Surrogate-model predictions

| compound | theory | remark | work of interfacial separation [J/m^2] |
|---|---|---|---|
| R-3c Ti2O3(0001) on P63/mmc Ti(0001) | ML-r2SCAN+rVV10 | - | 3.63 |
| P6/mmm AlB2(10-11) on Fm-3m SrCl2(111) | ML-r2SCAN+rVV10 | this method failed a lab check: work of separation | 0.37 |